Provenance: each value below was estimated by a machine-learned model emulating the named method, and none was calculated or measured. Some random noise has been added.

What does surrogate HSE06 give for the defect binding energy (pair and separate parts all uncharged, positive means bound) of the nearest-neighbour configuration of Mn at an interstitial site and H at an interstitial site in polar orthorhombic HfO2? 0.7 eV.
For interstitial Ta with Mg occupying one N site as its nearest neighbour in orthorhombic Si2N2O, we find the surrogate HSE06 complex binding energy (sum of the two neutral formation energies minus that of the neutral pair) to be 3.9 eV.
In surrogate HSE06, the binding energy (cost of moving the two defects far apart, all species neutral) associated with a complex of a single Fe atom replacing Sr and an interstitial Al atom at nearest-neighbour separation in SrTiO3 is about 3.83 eV.
The value we adopt for the surrogate r2SCAN interface segregation energy (referenced to the dopant inside the semiconductor, negative if the best interface site attracts it) of a single P atom replacing Si in the interfacial region of LaGe (relaxed from COD 7222537)/SiGe(001) (remark: an idealized interface) is -0.9 eV.
Method: surrogate r2SCAN+rVV10; property: relaxed separation work (lower of the values for leaving the impurity on the film or on the substrate); structure: an overlayer of Pd(001) on Al2O3(11-20) (corundum structure) with an amount of Cl equivalent to 0.44 ML at the buried interface (remark: this method failed a lab check: a work of adhesion's change between two substrates); value: 0.4 J/m².
The surrogate HSE06 functional places the neutral-pair binding energy (positive when the pair is more stable than its separate neutral parts) for Li substituting for In adjacent to one Au atom in place of a host In atom in bixbyite In2O3 at 1.68 eV.
If you need the interstitial trapping energy for an extra N atom between lattice sites trapped by a vacant site bordered by four S in substitutional positions in Ge (remark: all defects neutral), surrogate HSE06 gives 1.4 eV.
Next is substitutional Hf on the Y site and Bi at a site normally held by O side by side in Y2O3 (remark: all defects neutral), where surrogate HSE06 puts the defect-defect binding energy at about 2.65 eV.
